Machine-learning estimates, not calculations

trigonal Ti$_{3}$O(0001)/cubic Co$_{2}$MnSi(111) stack by estimated r2SCAN+rVV10 => work of separation per unit area 4.87 J/m2
cubic ZrMo$_{2}$(110)/cubic Nb$_{3}$Pt(110) stack by estimated r2SCAN+rVV10 => work of separation per unit area 5.79 J/m2